Estimates, from a fitted model

Columns: ML-estimated melting point T_m [K]; ML-estimated highest phonon frequency [cm⁻¹]; ML-estimated volume per atom [Å³]; ML-estimated formation enthalpy per atom [eV/atom]; ML-estimated Debye characteristic temperature [K]
V6Co3C4, 1953 698 10.26 -0.41 604
Cu2HgSnO4, 1214 688 13.97 -1.0 270
OBrN, 263 1548 21.5 0.08 148
TiCu3, 1313 278 12.82 -0.08 354
GdAlS3, 1528 445 20.4 -1.8 325
BaRb2Cu(PO4)2, 1330 1169 15.80 -2.5 310
Li0.8Cs0.2Cl, 806 289 22.7 -2.2 270
CsYZn12, 1048 254 17.96 -0.20 310
NdAlS3, 1505 445 20.3 -1.9 355
Na8SiO6, 1204 766 13.47 -2.0 465
NaAgAs2O4, 756 773 15.55 -1.3 251
H7IN2, 462 3458 12.63 -0.36 217